Estimates, from a fitted model

For each compound: ML-estimated Debye temperature [K]; ML-estimated highest phonon frequency [cm-1]; ML-estimated formation enthalpy [eV/atom]
BaRhBi2: 170, 172, -0.64
CAu: 200, 1358, 0.56
Li6GaAs3: 390, 425, -0.74
CaGeP: 350, 372, -0.79
W5Si2Sn: 350, 428, -0.06
Ca2Pd: 220, 192, -0.54
Sn0.47Pb0.53Bi4V7: 220, 296, -0.09
GaSCl: 210, 441, -1.2
V0.07Nb0.93: 270, 238, -0.02
MgCo2P2 [I4/mmm]: 460, 432, -0.63
Cd0.02Zn0.98SiAs2 [I-42d]: 340, 408, -0.24
Yb3Co4Cu4: 240, 263, -0.15
Na2GaPd3: 260, 259, -0.42
Ti3Ru5Ge2 [P4/mbm]: 480, 280, -0.75
Eu2Te6P2: 150, 342, -0.8
Hf2Ti4O: 310, 516, -0.9